Approximate values from a learned model (not first-principles results)

compound & symmetry & method & remark & result \\
\hline
Yb deposited on Ge (111) & - & ML-r2SCAN with HSE06 band edges & this method failed a lab check & E$_c$ − E$_F$ at the interface 0.41 eV \\
CuAl$_3$Sc$_{21}$Si$_{15}$Sb$_3$ & R-3m, No. 166 & ML-r²SCAN & - & plasma frequency ω$_p$ 2.08 eV \\
Na2Y2Hg3 & P4/mmm & ML-r²SCAN & - & plasma frequency ω$_p$ 3.85 eV \\
ZnCa$_2$Si$_3$(010) & Fmmm, No. 69 & ML-r²SCAN & - & specific surface energy 1.02 J/m² \\
Sn$_{24}$LaCa$_6$Sr & Pmmm, No. 47 & ML-GGA-PBEsol & - & formation enthalpy -0.41 eV per atom \\
Er$_5$Si$_3$ deposited on Si (110), with segregated Mg & - & ML-r²SCAN & - & interfacial energy per unit area (γ$_{int}$) 0.53 J/m² \\
a-TaTiSiO$_x$ (Ta:Ti:Si = 51:37:12) & - & ML-r²SCAN & a learned potential made the glass & ε$_s$ 18.5 \\
two-layer PdTe & - & ML-r2SCAN+rVV10 & this method failed a lab check & reversible work of separation per unit interface area 0.761 J/m² \\